Values estimated by a neural network for possibly hypothetical materials (not simulated directly).

ML-HSE06 hybrid DFT predicts that Zn-site Li in Zn3O(SO4)2 (P2_1/m) (remark: further charges may be stable) has a trap level E_t − E_v (0/−1) of 0.57 eV.